Machine-learning estimates, not calculations

| compound | space group | system | functional | remark | result |
|---|---|---|---|---|---|
| zinc-blende ZnSe | F-43m | Sc on Zn's site next to a vacancy of Se | ML-predicted HSE06 | - | binding energy (positive if they attract) (Sc_Zn(+1) + v_Se(+2) → Sc_Zn–v_Se(+3)) -0.79 eV |
| monoclinic HfO2 | - | (Ag_Hf + F_i) complex | ML-HSE06 | shallow levels aren't counted | transition level below conduction band (0/-1) 4.78 eV |
| Si | - | (Pd_Si + Se_Si) complex | ML-predicted HSE06 | shallow levels aren't counted | transition level below conduction band (+2/+1) 0.88 eV |
| alpha-quartz SiO2 | P3221 | Cd on Si's site next to N on O's site | ML-HSE06 | - | binding energy (positive if they attract) (Cd_Si(-2) + N_O(-1) → Cd_Si–N_O(-3)) -1.92 eV |
| 4H-SiC | P63mc, No. 186 | (Fe_C + V_Si) complex | estimated HSE06 | - | binding energy (positive if they attract) (Fe_C(-1) + v_Si(-1) → Fe_C–v_Si(-2)) 4.58 eV |
| wurtzite AlN | P63mc | O on N's site next to interstitial Co | estimated HSE06 | shallow levels aren't counted | transition level above valence band (0/-1) 5.37 eV |
| alpha-Al2O3 | R-3c | Be on Al's site next to N on O's site | ML-HSE06 | - | binding energy (positive if they attract) (between neutral defects) 1.26 eV |
| wurtzite GaN | P63mc | Br on N's site next to C on Ga's site | ML-HSE06 | - | binding energy (positive if they attract) (Br_N(+2) + C_Ga(+1) → Br_N–C_Ga(+3)) 0.36 eV |
| cubic diamond (C) | - | (In_C + Y_C) complex | estimated HSE06 | - | binding energy (positive if they attract) (In_C(0) + Y_C(+1) → In_C–Y_C(+1)) 5.53 eV |
| ordered Hf0.5Zr0.5O2 | Pc, No. 7 | (C_O + Cr_i) complex, ordered mixed crystal | estimated HSE06 | - | binding energy (positive if they attract) (between neutral defects) 2.84 eV |
| beta-Ga2O3 | C2/m, No. 12 | (C_O + Mo_Ga) complex | surrogate HSE06 | shallow levels aren't counted | transition level above valence band (+5/+4) 1.59 eV |
| GaSb | - | (Sc_Ga + Ni_i) complex | estimated HSE06 | - | binding energy (positive if they attract) (between neutral defects) 0.13 eV |